formula, space group, system, method, remark, result
Bi2B4O9, "Pbam, orthorhombic", "neutral point defect V_B, B-rich", ML-r2SCAN meta-GGA, -, formation energy of the unrelaxed defect 12.2 eV
hexagonal Sc5Ge3(10-10) deposited on cubic TiW(110) [bcc (110)], -, -, ML-r2SCAN+rVV10, -, contact potential -0.86 eV
Mg17CdSe7S11, P-3m1, -, ML-r2SCAN meta-GGA, -, conduction-band effective mass parallel to the ab plane 0.37 m0
Ba3NiNb2O9, P-3m1, -, ML-r2SCAN+U shifted to the HSE06 gap, -, refractive index for 589 nm light polarised parallel to the c-axis 2.19
VFeCu2Ni4, "P3, trigonal", -, ML-r2SCAN meta-GGA, -, hydrostatic bulk modulus 200 GPa
Na3NdU2N6, "C2/m, monoclinic", -, ML-r2SCAN shifted to the HSE06 gap, 4f levels left out, estimated absorption edge offset above Eg 0.282 eV
Hf2B2As, "R-3m, rhombohedral", -, ML-r2SCAN meta-GGA, -, 550 nm reflectance 47.0 %
Ga3Fe5Co4Pt7, "P-42m, tetragonal", -, ML-r2SCAN meta-GGA, -, interband imaginary permittivity ε″ at 3 eV 15.9
V2RhC, "R-3m, rhombohedral", -, ML-r2SCAN meta-GGA, -, atomisation energy per atom 6.13 eV per atom
KNaBaO2, "P-3m1, trigonal", "point defect Na_i, in the growth that favours it most", ML-r2SCAN with HSE06 band edges, further charges may be stable, E_form at the VBM (q = +1) -0.92 eV
Pd(111)/SnO2-terminated cubic perovskite-type BaSnO3(001) interface, -, -, ML-r2SCAN+rVV10, this method failed a lab check, angle of contact 93 degrees
CsNaB2Br8, P-3, -, ML-r2SCAN+rVV10 shifted to the HSE06 gap, -, refractive index for 589 nm light polarised parallel to the c-axis 1.80
Sm(SeO4)(OH), P21/c, -, ML-r2SCAN meta-GGA, 4f levels left out, estimated Eg (direct) 4.76 eV
Sr3Sc8, "Immm, orthorhombic", -, ML-r2SCAN meta-GGA, -, resistivity–mean free path product (ρλ) 47.8 ×10⁻¹⁶ Ω m²
Ca4AlGa3Co5, "I-4, tetragonal", -, ML-r2SCAN meta-GGA, -, universal anisotropy factor AU 0.64
GeSe, "I4/m, tetragonal", -, ML-r2SCAN+rVV10 shifted to the HSE06 gap, -, birefringence Δn at 589 nm 0.68
Ta2MoN, "P4/nmm, tetragonal", -, ML-r2SCAN meta-GGA, -, interband imaginary permittivity ε″ at 1.25 eV 30.4
NbAl8Ga3Fe12, P63/mmc, -, ML-r2SCAN+rVV10, -, atomisation energy per atom 4.56 eV per atom
V2Pd8Pt, "C2/m, monoclinic", -, ML-r2SCAN meta-GGA, -, spin polarization at EF 19 %
K2BeGeTe4, "I-42m, tetragonal", -, ML-r2SCAN shifted to the HSE06 gap with spin–orbit coupling, -, refractive index for 589 nm light polarised normal to the c axis 3.07
BaZnS2, P-4m2, -, ML-r2SCAN meta-GGA, -, mean atomic volume 25.1 Å3/atom
Zr3MgN, "I41/a, tetragonal", -, ML-r2SCAN meta-GGA, -, unscreened Drude plasma frequency ħω_p 2.47 eV
HgMnGa4Se8, "P-4, tetragonal", -, ML-r2SCAN meta-GGA, -, electron effective mass along c 0.231 m0
Sc2SbSe, "R-3m, rhombohedral", -, ML-r2SCAN+rVV10, -, atomisation energy per atom 4.96 eV per atom